Approximate values from a learned model for real and hypothetical materials (not first-principles results):

Compound; Symmetry; Functional; Ionization energy [eV]
Ac2Se5(001) surface; P212121; ML-r²SCAN+rVV10; 5.29
GeBCP(11-20) surface; P3m1; ML-r²SCAN; 5.27
Cd4Se3S(102) surface; I-42m; ML-r²SCAN; 6.03
Ba4GeTe2(110) surface; Pbam; ML-r²SCAN+rVV10; 2.62